Q: What does ML-r2SCAN+rVV10 with HSE06 band edges give for Ir(111) bonded to Si₃N₄(10−10) (β-silicon nitride type)?
A: The electron barrier is 3.98 eV.

Q: What does ML-r2SCAN+rVV10 with HSE06 band edges give for La(111) on MgF2(101) (rutile structure)?
A: The electron barrier is 1.94 eV.

Task: estimate the ML-r2SCAN+rVV10 with HSE06 band edges result for NiAl(110) bonded to zinc blende-structured BAs(110).
Answer: electron barrier 1.47 eV

Q: What does ML-r2SCAN+rVV10 with HSE06 band edges give for V(110) bonded to matlockite-structured BiOCl(001)?
A: The electron barrier is 0.04 eV.

Q: What does ML-r2SCAN+rVV10 with HSE06 band edges give for Pd(001) bonded to orthorhombic perovskite-structured CaTiO₃(100)?
A: The electron barrier is 0.61 eV.

Task: estimate the ML-r2SCAN+rVV10 with HSE06 band edges result for Pt₃Sn(111) bonded to HfO₂(100) (polar orthorhombic hafnia type).
Answer: electron barrier 2.35 eV

Q: What does ML-r2SCAN+rVV10 with HSE06 band edges give for Ir(001) bonded to wurtzite-structured AlN(11−20)?
A: The electron barrier is 3.33 eV.

Task: estimate the ML-r2SCAN+rVV10 with HSE06 band edges result for Tl(0001) on LiCl(001) (rock salt structure).
Answer: electron barrier 3.33 eV

Task: estimate the ML-r2SCAN+rVV10 with HSE06 band edges result for Cu(111) bonded to calcite-structured MgCO₃(10−14).
Answer: electron barrier 2.80 eV

Task: estimate the ML-r2SCAN+rVV10 with HSE06 band edges result for La(001) bonded to rock salt-structured KBr(001).
Answer: electron barrier 0.86 eV

Task: estimate the ML-r2SCAN+rVV10 with HSE06 band edges result for Os(0001) bonded to B-type pentoxide-structured Ta₂O₅(111).
Answer: electron barrier 1.37 eV

Q: What does ML-r2SCAN+rVV10 with HSE06 band edges give for Zn(0001) bonded to scheelite-structured BaWO₄(101)?
A: The electron barrier is 2.54 eV.

Task: estimate the ML-r2SCAN+rVV10 with HSE06 band edges result for AgMg(110) bonded to thortveitite-structured Y₂Si₂O₇(110).
Answer: electron barrier 1.81 eV

Q: What does ML-r2SCAN+rVV10 with HSE06 band edges give for Sn(100) bonded to orthorhombic perovskite-structured YAlO₃(100)?
A: The electron barrier is 3.18 eV.

Q: What does ML-r2SCAN+rVV10 with HSE06 band edges give for Ni(001) on La2SiO5(−101) (X1 oxyorthosilicate structure)?
A: The electron barrier is 2.73 eV.

Q: What does ML-r2SCAN+rVV10 with HSE06 band edges give for Pb(111) bonded to Sr-terminated orthorhombic perovskite-structured SrSnO₃(010)?
A: The electron barrier is 0.58 eV.